Machine-learning estimates, not calculations

formula; symmetry; case; functional; result
zinc-blende ZnTe; -; interstitial Zr diffusion, doubly positive; ML-r2SCAN meta-GGA; migration barrier 1.45 eV
wurtzite GaN; P6₃mc; As–Br complex (AsGa–BrN); ML-HSE06 hybrid DFT; binding energy E_b (> 0 is attractive) for As_Ga²⁺ + Br_N²⁺ ⇌ (As_Ga-Br_N)⁴⁺ -1.85 eV